Estimates from a network trained on simulations for materials that may not exist.

We ran ML-r²SCAN+rVV10 on CuZn(110) on MgF2(101) (rutile structure) (remark: this method failed a lab check) and found that its work of separation is 0.44 J/m^2.